Formula & Symmetry & System & Method & Remark & Transition level above valence band (0/-1) [eV] \\
\hline
Cd1 Li2 S2 Se2 Sn1 & Fmm2 & Nb_Sn & ML-HSE06 & further charges may be stable & 2.27 \\
YBO2Se & Cmc21 & Ga on Y's site & ML-DD-RSH-CAM & further charges may be stable & 2.75 \\
Ge1 O7 Sb2 & C2/c & O_i & ML-r2SCAN with HSE06 band edges & further charges may be stable & 2.58 \\
germanium disulfide & P21/c & N_S & ML-r2SCAN+rVV10 with HSE06 band edges & further charges may be stable & 1.37 \\
YNbO4 & C2/c & W on Nb's site & ML-HSE06 & further charges may be stable & 4.69 \\
SrYGa3O7 & Cmm2 & Ga vacancy & ML-r2SCAN with HSE06 band edges & further charges may be stable & 2.13 \\
SnSe2 & I-42d & Al on Sn's site & ML-r2SCAN+rVV10 with HSE06 band edges & further charges may be stable & 0.36 \\
Ge1 S1 Te1 & P21/c & V_Ge & ML-r2SCAN+rVV10 with HSE06 band edges & further charges may be stable & 1.12 \\
scandium niobate & I41/a & Sc_i & ML-r2SCAN with HSE06 band edges & further charges may be stable & 4.48 \\
Ag2 Cd1 O4 & I41/a & C_O & ML-r2SCAN with HSE06 band edges & further charges may be stable & 2.01 \\
Dy2 O1 S2 & P21/c & Sr_Dy & ML-r2SCAN with HSE06 band edges & further charges may be stable; 4f levels left out & 0.28 \\
MgRhF5 & C2221 & S on F's site & ML-r2SCAN with HSE06 band edges & further charges may be stable & 3.11 \\
ordered Ga0.2Al0.8P & Imm2 & Mg_Al & ML-HSE06 & further charges may be stable & 0.10 \\
RbSnBi & Pnma & Bi vacancy & ML-HSE06 & further charges may be stable & 0.89 \\
strontium fluorochloride & P4/nmm & O_F & ML-HSE06 & further charges may be stable & 2.58 \\
Al3 Lu1 O6 & Cm & Lu_Al & ML-HSE06 & further charges may be stable & 6.10 \\